Estimated by a model fitted to DFT

{"compound": "TaB₂(101̄1) deposited on Hf₂Si(101)", "method": "ML-r²SCAN+rVV10", "work of separation [J/m²]": 3.1}
{"compound": "Li(110) deposited on LaOS(201)", "method": "ML-r²SCAN+rVV10", "remark": "this method failed a lab check: work of separation", "work of separation [J/m²]": 2.1}